Estimated by a model fitted to DFT

With estimated HSE, we obtain for Al on C's site next to Mg on Si's site in 4H-SiC [P63mc] (remark: shallow levels aren't counted) a charge-state transition level (-2/-1) referenced to the VBM of 2.17 eV. Calculations on the La$_\text{Hf}$-K$_\text{Hf}$ complex in m-HfO$_{2}$ with ML-predicted HSE (remark: shallow levels aren't counted) yield a charge-state transition level (-2/-1) referenced to the VBM of 1.18 eV. Calculations on the K$_\text{i}$-Cu$_\text{i}$ complex in diamond cubic Si [Fd$\bar{3}$m, #227] with ML-HSE (remark: shallow levels aren't counted) yield a charge-state transition level (0/+1) referenced to the VBM of 1 eV. Calculations on the Mo$_\text{Ga}$-Hf$_\text{Ga}$ complex in beta-Ga$_{2}$O$_{3}$ [C2/m, #12] with surrogate HSE (remark: shallow levels aren't counted) yield a charge-state transition level (+1/+2) referenced to the VBM of 2.75 eV. With ML-predicted HSE, we obtain for the Zr$_\text{i}$-Li$_\text{Zr}$ complex in monoclinic ZrO$_{2}$ [P2$_{1}$/c, #14] (remark: shallow levels aren't counted) a charge-state transition level (0/+1) referenced to the VBM of 4.07 eV. Calculations on the V$_\text{N}$-Mn$_\text{Al}$ complex in wurtzite AlN [P6$_{3}$mc, #186] with surrogate HSE (remark: shallow levels aren't counted) yield a charge-state transition level (0/+1) referenced to the VBM of 1.74 eV. With ML-HSE, we obtain for the P$_\text{W}$-Al$_\text{W}$ complex in 2H-WS$_{2}$ [P6$_{3}$/mmc, #194] (remark: shallow levels aren't counted) a charge-state transition level (-3/-2) referenced to the VBM of 0.99 eV. Calculations on the V$_\text{Ge}$-Ta$_\text{Ge}$ complex in rutile GeO$_{2}$ with ML-HSE (remark: shallow levels aren't counted) yield a charge-state transition level (-3/-2) referenced to the VBM of 1.78 eV. With ML-predicted HSE, we obtain for the N$_\text{O}$-Li$_\text{In}$ complex in bixbyite In$_{2}$O$_{3}$ [Ia$\bar{3}$, #206] (remark: shallow levels aren't counted) a charge-state transition level (0/+1) referenced to the VBM of 2.4 eV. With ML-predicted HSE, we obtain for the Sr$_\text{Hf}$-Ba$_\text{Hf}$ complex in ordered Hf$_{0.5}$Zr$_{0.5}$O$_{2}$ [Pc, #7] (ordered alloy) (remark: shallow levels aren't counted) a charge-state transition level (-2/0) referenced to the VBM of 1.44 eV. Calculations on the V$_\text{N}$-Ca$_\text{Si}$ complex in β-Si$_{3}$N$_{4}$ with ML-predicted HSE (remark: shallow levels aren't counted) yield a charge-state transition level (+1/+2) referenced to the VBM of 0.28 eV.